formula; space group; case; theory; remark; result
bilayer NbTe2; -; -; ML-r2SCAN+rVV10; this method failed a lab check; work of separation 0.452 J/m²
β-In0.5Al1.5O3–β-Al0.25In0.5Ga1.25O3 heterointerface, strained to β-Al0.25In0.25Ga1.5O3 (010); -; -; an ML model of a dielectric-dependent hybrid+SOC; this method failed a lab check; hole barrier from the first layer into the second -0.36 eV
Sr3Ga4Si3B4Mo4; C222, #21; (010) slab; ML-r2SCAN; -; work function 2.42 eV
ZnSe–Ga0.3125Al0.6875As heterointerface, strained to GaAs (001); -; -; ML-HSE06+SOC; this method failed a lab check; electron barrier from the first layer into the second 0.28 eV
nickel containing dissolved hydrogen at 900 kelvin; -; -; ML-r2SCAN; -; free energy of segregation to grain boundaries -0.26 eV
Y16LiSi31; Fmm2, #42; -; ML-r2SCAN; -; estimated band gap 0.00 eV
non-crystalline hafnium niobium silicon oxide (Nb/(Hf+Nb+Si) = 0.3, Si/(Hf+Nb+Si) = 0.19); -; -; ML-r2SCAN; a learned potential made the glass; static dielectric constant 15.3
Cu2Cr4N; Imma, #74; -; ML-r2SCAN; -; shear modulus 91 GPa
Rh4MnW3; Pmm2, #25; (010) slab; ML-r2SCAN; -; surface energy 2.64 J/m²
WLiFrO4; I-4, #82; -; ML-r2SCAN+U; -; formation energy -2.36 eV per atom
YTe4As3; P3m1, #156; (11-21) slab, from the bulk band edges; ML-HSE06; -; ionization potential 5.05 eV
K3NaZr2Te6; C2/m; Zr vacancy; ML-r2SCAN+rVV10 with HSE06 band edges; further charges may be stable; transition level above valence band (0/-1) 0.52 eV
Ta2TeS2; P21/m, #11; (10-2) slab; ML-RPBE; -; adsorption energy of OH by RPBE -0.18 eV
amorphous SiO2/HfO2 with an oxide layer of 75% Ge and 25% Ga; -; -; ML-r2SCAN; "a learned potential made the glass; this method failed a lab check; the HfO2 is largely crystalline"; threshold shift -0.006 V
Ag2CdSiSe4; Pmn21; Cd on Ag's site; ML-r2SCAN with HSE06 band edges; further charges may be stable; transition level above valence band (+1/0) 1.47 eV
Zn(10-10) contact to single-layer GaS; -; -; ML-r2SCAN+rVV10 with HSE06 band edges; this method failed a lab check; electron barrier 0.74 eV